Machine-learning estimates, not calculations

ML-HSE gives interstitial titanium diffusion in tetragonal tin(II) oxide [#129] (q = 0) a migration barrier of 0.85 eV. estimated r²SCAN gives interstitial ruthenium diffusion in polar orthorhombic hafnium(IV) oxide [#29] (q = +1) a migration barrier of 2.46 eV. ML-r²SCAN gives Zr migration by the vacancy mechanism in SiC [F-43m] (3C, on C's site, paired with a vacancy of C, charge -1) a migration barrier of 4.95 eV. ML-r²SCAN predicts that interstitial chromium diffusion in β-gallium sesquioxide [#12] (q = +4) has a migration barrier of 1.25 eV. surrogate r²SCAN gives interstitial tantalum diffusion in cuprite red copper oxide [#224] (q = 0) a migration barrier of 0.95 eV. surrogate r²SCAN predicts that Hf migration by the vacancy mechanism in Si [Fd-3m] (diamond-cubic, on Si's site, paired with a vacancy of Si, charge -1) has a migration barrier of 2.23 eV. ML-estimated r²SCAN gives migration of the P_O–V_O pair in hexagonal lanthanum sesquioxide [#164] (q = +3) a migration barrier of 1.51 eV. ML-r²SCAN gives interstitial gold diffusion in wurtzite beryllium monoxide [#186] (q = +1) a migration barrier of 0.75 eV. estimated r²SCAN predicts that interstitial antimony diffusion in diamond-cubic germanium [#227] (q = -1) has a migration barrier of 0.71 eV. estimated HSE gives interstitial tungsten diffusion in zinc-blende ZnSe [#216] (q = +3) a migration barrier of 1.42 eV. ML-r²SCAN predicts that migration of the Se_O–V_O pair in rock-salt magnesium monoxide [#225] (q = -2) has a migration barrier of 5.15 eV.